Machine-learning estimates, not calculations

[surrogate HSE06] 4H-SiC in P63mc, Al on C's site next to Pt on Si's site (remark: shallow levels aren't counted): transition level below conduction band (0/-1) = 1.52 eV